Predictions of a model fitted to DFT for possibly hypothetical materials (not simulated directly).

Calculations on triclinic MoNCl3 (P-1, No. 2) with ML-r²SCAN yield an energy of formation of -0.85 eV/atom. With ML-r²SCAN, we obtain for orthorhombic ZnNa2Te2 (Ibam, No. 72) an energy of formation of -0.88 eV/atom. With ML-LDA, we obtain for YMo15C8 (R3m) an energy of formation of -0.16 eV/atom. Calculations on triclinic C10H22 (P-1, No. 2) with ML-r²SCAN+rVV10 yield an energy of formation of -0.15 eV/atom. Calculations on cubic FeLaCa5Te3O5 (Fm-3m, No. 225) with ML-r²SCAN yield an energy of formation of -2.52 eV/atom. With ML-r²SCAN, we obtain for RhIn2Si2 (C2/m) an energy of formation of -0.22 eV/atom. With ML-r²SCAN, we obtain for trigonal ThTiSc3N (P-3m1, No. 164) an energy of formation of -0.57 eV/atom. With ML-LDA, we obtain for La3Pr2Al16Cr8Cd (Cm) an energy of formation of -0.22 eV/atom. With ML-r²SCAN+rVV10, we obtain for monoclinic InSiAg5F13 (C2/c, No. 15) an energy of formation of -2.06 eV/atom. Calculations on Zn2OTe (P21/c) with ML-r²SCAN+rVV10 yield an energy of formation of -0.96 eV/atom. Calculations on Sr5Cr3F19 (P1) with ML-r²SCAN+U yield an energy of formation of -3.74 eV/atom. With ML-r²SCAN, we obtain for B10TeC6S7 (Cmc21) an energy of formation of -0.41 eV/atom.